Rough figures, taken from calculations and perturbed at random

When a complex of a N_O substitution and substitutional nitrogen on the oxygen sublattice in α-quartz SiO2 is calculated with approximate HSE06, the fixed-charge binding energy (q = -1) is 0.06 eV.
When the F_O-Ga_Hf complex in HfZrO4 [Pc] (an ordered alloy) is calculated with approximate HSE06, the reaction energy gain for F_O(+1) + Ga_Hf(-1) → F_O–Ga_Hf(0) is 0.63 eV.
We ran approximate HSE06 on the nearest-neighbour pair of Ti at a site normally held by Hf and a single C atom replacing O in polar orthorhombic HfO2 and found that its binding energy at E_F = the conduction band's bottom is -0.69 eV.
We ran approximate HSE06 on the first-neighbour pair formed by N substituting for O and Al substituting for Zn in crystalline InGaZnO4, with Ga and Zn ordered in rows and found that its complex binding energy with E_F at the conduction band's bottom is 0.83 eV.
We ran approximate HSE06 on the Ga_Si substitutional defect paired with one In atom in place of a host Si atom at nearest-neighbour distance in diamond cubic Si [Fd-3m] and found that its binding energy at E_F = the valence band's top is 0.95 eV.
When a vacant Se site paired with interstitial H in 2H-WSe2 is calculated with approximate HSE06, the binding energy in the neutral charge state is 1.45 eV.